formula  theory  remark  n-type SBH [eV]
cubic SiGe(110) contacted by tetragonal Nb5Se4(110)  ML-r2SCAN+rVV10 with HSE06 band edges  this method failed a lab check  0.89